Rough figures, taken from calculations and perturbed at random

approximate HSE06 gives the N-Li pair (N_O–Li_i) in m-hafnium dioxide a trap level E_t − E_v (2+/0) of 0.94 eV. approximate HSE06 gives the Zn-vacancy pair (Zn_Al–Vac_N) in wurtzite aluminium nitride (No. 186) a trap level E_t − E_v (2+/+) of 1.37 eV. approximate HSE06 predicts that the vacancy-H pair (Vac_Si–H_i) in beta-trisilicon tetranitride (remark: the host may rearrange around v_Si–H_i(-1)) has a trap level E_t − E_v (-/3-) of 2.67 eV. approximate HSE06 gives N on C's site next to a vacancy of C in 4H-SiC (P63mc) a trap level E_t − E_v (0/-) of 2.49 eV. approximate HSE06 gives the Sc-vacancy pair (Sc_Ga–Vac_Ga) in wurtzite gallium(III) nitride (remark: Sc_Ga–v_Ga can rearrange into a lower defect) a trap level E_t − E_v (0/-) of 1.13 eV. approximate HSE06 gives a substitutional Be dopant in cubic diamond (carbon) a trap level E_t − E_v (0/-) of 0.93 eV. approximate HSE06 gives the Ge-H pair (Ge_Y–H_i) in cubic yttrium(III) oxide a trap level E_t − E_v (2+/0) of 2.87 eV. approximate HSE06 predicts that the Hf-N pair (Hf_Zr–N_O) in m-zirconium oxide has a trap level E_t − E_v (4+/2+) of 1.81 eV. approximate HSE06 predicts that the vacancy-Li pair (Vac_Si–Li_i) in diamond cubic elemental silicon (remark: the atom fills the vacancy) has a trap level E_t − E_v (-/2-) of 0.96 eV.